These calculated values have been blurred a little, so none is exact

Q: What does approximate HSE06 give for a nearest-neighbor pair of Ti on the Hf site and a C_O substitution in monoclinic HfO2 [P21/c]?
A: The binding energy (positive if they attract) (between neutral defects) is 0.96 eV.